Neural-network predictions for materials that may not exist:

an ML model of a dielectric-dependent hybrid + SOC run on β-In0.25Ga1.75O3/β-Al0.25In0.5Ga1.25O3 heterojunction, pseudomorphic on β-Al0.75In0.5Ga0.75O3(010) (remark: this method failed a lab check) finished: valence-band offset (β-In0.25Ga1.75O3 minus β-Al0.25In0.5Ga1.25O3) = -0.15 eV
an ML model of a dielectric-dependent hybrid + SOC run on β-Al1.25In0.25Ga0.5O3/β-Al1.25In0.5Ga0.25O3 heterojunction, pseudomorphic on β-Ga2O3(001) (remark: this method failed a lab check) finished: valence-band offset (β-Al1.25In0.25Ga0.5O3 minus β-Al1.25In0.5Ga0.25O3) = -0.12 eV
an ML model of a dielectric-dependent hybrid + SOC run on β-Al0.75In0.25GaO3/β-Al0.75Ga1.25O3 heterojunction, pseudomorphic on β-AlGaO3(001) (remark: this method failed a lab check) finished: valence-band offset (β-Al0.75In0.25GaO3 minus β-Al0.75Ga1.25O3) = 0.08 eV
an ML model of a dielectric-dependent hybrid + SOC run on LaAlO3/Sr0.5Pb0.5Hf0.5Ti0.5O3 heterojunction, pseudomorphic on K0.5Na0.5TaO3(001) (remark: this method failed a lab check) finished: valence-band offset (LaAlO3 minus Sr0.5Pb0.5Hf0.5Ti0.5O3) = -0.91 eV
an ML model of a dielectric-dependent hybrid + SOC run on YLuO3/BaSnO3 on KTaO3(001) (remark: this method failed a lab check) finished: valence-band offset (YLuO3 minus BaSnO3) = 1.11 eV
an ML model of a dielectric-dependent hybrid + SOC run on CaZr0.5Ge0.5O3/AgNbO3 heterojunction, pseudomorphic on PbTiO3(001) (remark: this method failed a lab check) finished: valence-band offset (CaZr0.5Ge0.5O3 minus AgNbO3) = -1.35 eV
an ML model of a dielectric-dependent hybrid + SOC run on PbSnO3/YIn0.5Lu0.5O3 heterojunction, pseudomorphic on BaZr0.25Ti0.75O3(001) (remark: this method failed a lab check) finished: valence-band offset (PbSnO3 minus YIn0.5Lu0.5O3) = 0.27 eV
an ML model of a dielectric-dependent hybrid + SOC run on KNbO3/CaZrO3 on SrTiO3(001) (remark: this method failed a lab check) finished: valence-band offset (KNbO3 minus CaZrO3) = 0.31 eV
an ML model of a dielectric-dependent hybrid + SOC run on NaTa0.25Sb0.75O3/Sr0.5Pb0.5Hf0.5Ge0.5O3 heterojunction, pseudomorphic on PbSnO3(001) (remark: this method failed a lab check) finished: valence-band offset (NaTa0.25Sb0.75O3 minus Sr0.5Pb0.5Hf0.5Ge0.5O3) = -1.11 eV
an ML model of a dielectric-dependent hybrid + SOC run on LaAl0.75Sc0.25O3/K0.5Ag0.5NbO3 heterojunction, pseudomorphic on LaScO3(001) (remark: this method failed a lab check) finished: valence-band offset (LaAl0.75Sc0.25O3 minus K0.5Ag0.5NbO3) = -0.39 eV
an ML model of a dielectric-dependent hybrid + SOC run on La0.5Y0.5LuO3/KNbO3 on SrTiO3(001) (remark: this method failed a lab check) finished: valence-band offset (La0.5Y0.5LuO3 minus KNbO3) = 0.55 eV
an ML model of a dielectric-dependent hybrid + SOC run on SrZr0.5Ti0.5O3/SrZrO3 on PbZrO3(001) (remark: this method failed a lab check) finished: valence-band offset (SrZr0.5Ti0.5O3 minus SrZrO3) = 0.42 eV
an ML model of a dielectric-dependent hybrid + SOC run on PbHf0.25Ge0.75O3/SrSnO3 heterojunction, pseudomorphic on BaSn0.75Ge0.25O3(001) (remark: this method failed a lab check) finished: valence-band offset (PbHf0.25Ge0.75O3 minus SrSnO3) = 1.33 eV
an ML model of a dielectric-dependent hybrid + SOC run on La0.5Y0.5LuO3/LaAl0.25Sc0.75O3 heterojunction, pseudomorphic on Ca0.5Pb0.5Zr0.5Hf0.5O3(001) (remark: this method failed a lab check) finished: valence-band offset (La0.5Y0.5LuO3 minus LaAl0.25Sc0.75O3) = 0.37 eV
an ML model of a dielectric-dependent hybrid + SOC run on Ba0.5Sr0.5HfO3/Ba0.5Pb0.5ZrO3 heterojunction, pseudomorphic on Sr0.5Pb0.5ZrO3(001) (remark: this method failed a lab check) finished: valence-band offset (Ba0.5Sr0.5HfO3 minus Ba0.5Pb0.5ZrO3) = -0.94 eV
an ML model of a dielectric-dependent hybrid + SOC run on β-AlGaO3/β-Ga2O3 heterojunction, pseudomorphic on β-In0.5Ga1.5O3(010) (remark: this method failed a lab check) finished: valence-band offset (β-AlGaO3 minus β-Ga2O3) = -0.01 eV
an ML model of a dielectric-dependent hybrid + SOC run on KTaO3/NaSbO3 on SrTiO3(001) (remark: this method failed a lab check) finished: valence-band offset (KTaO3 minus NaSbO3) = 0.53 eV
an ML model of a dielectric-dependent hybrid + SOC run on CaSnO3/NaSbO3 on SrTiO3(001) (remark: this method failed a lab check) finished: valence-band offset (CaSnO3 minus NaSbO3) = 0.10 eV
an ML model of a dielectric-dependent hybrid + SOC run on LaGa0.25Sc0.75O3/BiScO3 heterojunction, pseudomorphic on SrHf0.25Ti0.75O3(001) (remark: this method failed a lab check) finished: valence-band offset (LaGa0.25Sc0.75O3 minus BiScO3) = -0.99 eV
an ML model of a dielectric-dependent hybrid + SOC run on KTa0.25Nb0.75O3/NaTa0.5Sb0.5O3 heterojunction, pseudomorphic on SrZr0.25Hf0.75O3(001) (remark: this method failed a lab check) finished: valence-band offset (KTa0.25Nb0.75O3 minus NaTa0.5Sb0.5O3) = 0.53 eV
an ML model of a dielectric-dependent hybrid + SOC run on K0.5Ag0.5NbO3/Ba0.5Pb0.5SnO3 heterojunction, pseudomorphic on K0.5Ag0.5TaO3(001) (remark: this method failed a lab check) finished: valence-band offset (K0.5Ag0.5NbO3 minus Ba0.5Pb0.5SnO3) = 0.20 eV
an ML model of a dielectric-dependent hybrid + SOC run on Sr0.5Pb0.5HfO3/NaSbO3 heterojunction, pseudomorphic on Ba0.5Sr0.5HfO3(001) (remark: this method failed a lab check) finished: valence-band offset (Sr0.5Pb0.5HfO3 minus NaSbO3) = 1.08 eV
an ML model of a dielectric-dependent hybrid + SOC run on SrZr0.5Sn0.5O3/KTaO3 on SrTiO3(001) (remark: this method failed a lab check) finished: valence-band offset (SrZr0.5Sn0.5O3 minus KTaO3) = -0.33 eV
an ML model of a dielectric-dependent hybrid + SOC run on PbZrO3/K0.5Ag0.5SbO3 on Ba0.5Sr0.5Zr0.25Ti0.75O3(001) (remark: this method failed a lab check) finished: valence-band offset (PbZrO3 minus K0.5Ag0.5SbO3) = 0.44 eV